## SrYAgS3 (C2/m)
ML-r2SCAN shifted to the HSE06 gap results
direct absorption onset at α = 10 μm⁻¹: 3.5 eV

## Zn4MoO7 (R3)
ML-r2SCAN shifted to the HSE06 gap results
direct absorption onset at α = 10 μm⁻¹: 3.9 eV

## C14H18Ta2O4S (P-1)
ML-r2SCAN+rVV10 shifted to the HSE06 gap results
direct absorption onset at α = 10 μm⁻¹: 3.7 eV

## MnNiMgCl6 (P-31c)
ML-r2SCAN+U shifted to the HSE06 gap results
direct absorption onset at α = 10 μm⁻¹: 4.8 eV

## Cs2GeI2Cl2 (I4/mmm)
ML-r2SCAN+rVV10 shifted to the HSE06 gap results
direct absorption onset at α = 10 μm⁻¹: 2.8 eV

## C6H6CeNO8P (P-1)
ML-r2SCAN+rVV10 shifted to the HSE06 gap results
direct absorption onset at α = 10 μm⁻¹: 3.4 eV

## Ga2Te3 (Imm2)
ML-r2SCAN+rVV10 shifted to the HSE06 gap results
direct absorption onset at α = 10 μm⁻¹: 2.3 eV

## CuP5 (P2/m)
ML-r2SCAN shifted to the HSE06 gap results
direct absorption onset at α = 10 μm⁻¹: 2.2 eV

## Li12Na2KFrGe4O16 (I4/m)
ML-r2SCAN shifted to the HSE06 gap results
direct absorption onset at α = 10 μm⁻¹: 6.7 eV

## Al3O4 (I41/amd)
ML-r2SCAN+U shifted to the HSE06 gap results
direct absorption onset at α = 10 μm⁻¹: 2.9 eV

## Rb3GaCl6 (P21/c)
ML-r2SCAN+rVV10 shifted to the HSE06 gap results
direct absorption onset at α = 10 μm⁻¹: 6.1 eV

## zinc borate phosphate (Pna21)
ML-r2SCAN shifted to the HSE06 gap results
direct absorption onset at α = 10 μm⁻¹: 7.1 eV

## P12H18Co2O4 (P21)
ML-r2SCAN+rVV10 shifted to the HSE06 gap results
direct absorption onset at α = 10 μm⁻¹: 3.6 eV

## Ti3RbO3I7 (Pca21)
ML-r2SCAN shifted to the HSE06 gap results
direct absorption onset at α = 10 μm⁻¹: 2.3 eV

## TmNaP2S6 (P-1)
ML-r2SCAN shifted to the HSE06 gap results
direct absorption onset at α = 10 μm⁻¹: 4.2 eV

## K2SiO5 (Imm2)
ML-r2SCAN shifted to the HSE06 gap results
direct absorption onset at α = 10 μm⁻¹: 7.2 eV

## SmZrO3I (Pnma)
ML-r2SCAN shifted to the HSE06 gap results
direct absorption onset at α = 10 μm⁻¹: 5.0 eV

## Pb2MnO4 (Pmc21)
ML-r2SCAN shifted to the HSE06 gap results
direct absorption onset at α = 10 μm⁻¹: 2.8 eV

## HgCu2SiTe4 (P21/c)
ML-r2SCAN+rVV10 shifted to the HSE06 gap results
direct absorption onset at α = 10 μm⁻¹: 1.7 eV

## W3MnRb2O12 (R-3m)
ML-r2SCAN+U shifted to the HSE06 gap results
direct absorption onset at α = 10 μm⁻¹: 3.6 eV

## O15H22P2 (P21)
ML-r2SCAN+rVV10 shifted to the HSE06 gap results
direct absorption onset at α = 10 μm⁻¹: 8.9 eV

## Ca12SbAs3N4 (R-3)
ML-r2SCAN+rVV10 shifted to the HSE06 gap results
direct absorption onset at α = 10 μm⁻¹: 2.2 eV

## HfZnLuN3 (R3m)
ML-r2SCAN shifted to the HSE06 gap results
direct absorption onset at α = 10 μm⁻¹: 3.7 eV

## C18H24Bi6CoS4 (Cm)
ML-r2SCAN+rVV10 shifted to the HSE06 gap results
direct absorption onset at α = 10 μm⁻¹: 3.2 eV

## Al3LaPb2O8 (P42/m)
ML-r2SCAN shifted to the HSE06 gap results
direct absorption onset at α = 10 μm⁻¹: 4.8 eV

## TaAu3Te2Se2 (Cmm2)
ML-r2SCAN+rVV10 shifted to the HSE06 gap results
direct absorption onset at α = 10 μm⁻¹: 2.3 eV

## La3CeK4S8 (Imma)
ML-r2SCAN+rVV10 shifted to the HSE06 gap results
direct absorption onset at α = 10 μm⁻¹: 5.6 eV

## BiHgSrFr (F-43m)
ML-r2SCAN+rVV10 shifted to the HSE06 gap results
direct absorption onset at α = 10 μm⁻¹: 1.3 eV

## C11H9TaN4O4 (P-1)
ML-r2SCAN+rVV10 shifted to the HSE06 gap results
direct absorption onset at α = 10 μm⁻¹: 3.2 eV

## Bi2Cu2Na2As8SeS9 (Pc)
ML-r2SCAN+rVV10 shifted to the HSE06 gap results
direct absorption onset at α = 10 μm⁻¹: 2.4 eV

## Sn2InF8 (P-1)
ML-r2SCAN shifted to the HSE06 gap results
direct absorption onset at α = 10 μm⁻¹: 3.8 eV

## FrBrCl2 (R-3m)
ML-r2SCAN+rVV10 shifted to the HSE06 gap results
direct absorption onset at α = 10 μm⁻¹: 4.3 eV